The numbers that follow are not calculations or measurements: all are machine-learned estimates of what the specified method would give. Some random noise has been added.

The value we adopt for the estimated HSE06 incremental binding energy (separate cluster and interstitial minus the combined complex, all neutral) of a monovacancy with two N substituted in its first shell in germanium with a single Pd interstitial attached is about 2.9 eV.
What does estimated r2SCAN give for the energy of segregation (dopant at the optimal interface site minus dopant in the semiconductor) of the Sn-on-Ge substitution at the interface of Gd5Si3 on Ge(111) (remark: an idealized interface)? -0.27 eV.
When the H_Ge substitutional defect immediately neighbouring substitutional Cu on the Si site in SiGe, ordered as zinc blende (the real alloy is random) is treated with estimated HSE06, the pairing energy (isolated neutral defects minus neutral pair, positive if bound) is about 1.4 eV.
As for Ir(111) deposited over N impurities at 6.6e14 cm⁻² on ZrO2(101) (tetragonal zirconia structure) (remark: this method failed a lab check: a work of adhesion's change between two substrates), the work of separation after relaxation with estimated r2SCAN+rVV10 comes out at 0.9 J/m².
The estimated r2SCAN value of the segregation energy (dopant energy at the best interface site minus that inside the semiconductor) for a single Ag interstitial at an interface site in the Hf3Ge2/Ge(110) stack (remark: an idealized interface) is -1.46 eV.
[estimated r2SCAN] The interface segregation energy (referenced to the dopant inside the semiconductor, negative if the best interface site attracts it) for the Cl interstitial at the interface of Bi (arsenic type) on SiGe(001) (remark: an idealized interface) is -2.9 eV.
Using estimated HSE06, we find that the association energy (energy released on pairing, with all species neutral) for a pair of adjacent defects in cuprite Cu2O comprising an interstitial Nb atom and the Li_i defect is 2.2 eV.
Using estimated HSE06, we find that the neutral binding energy (referenced to the two isolated neutral defects, positive if pairing is favoured) for the 1NN complex of the H_Si substitutional defect with W substituting for Si in silicon is 2.4 eV.
We consider the Pd interstitial at the Ta2B (relaxed from COD 1511330)/Si(001) interface (remark: an idealized interface), for which the estimated r2SCAN dopant segregation energy (best interface site relative to the semiconductor interior, negative if the interface is preferred) is about -1.7 eV.
Method: estimated HSE06; property: neutral-pair binding energy; structure: interstitial Cu and Ga substituting for Ge in adjacent positions in the germanium lattice; value: 1.0 eV.
The estimated HSE06 number for the neutral-pair binding energy (positive when the pair is more stable than its separate neutral parts) of Cl at an interstitial site adjacent to the Pd_i defect in 3C-SiC is 2.10 eV.
For an interstitial Co atom at the plane of contact between HfSi2 and SiGe(001) (remark: an idealized interface), estimated r2SCAN gives the interface segregation energy (lowest-energy interface site minus semiconductor bulk site) as -2.8 eV.
The estimated HSE06 number for the defect binding energy (pair and separate parts all uncharged, positive means bound) of O substituting for N with substitutional Mo on the Al site as its nearest neighbour in wurtzite AlN is about 0.6 eV.
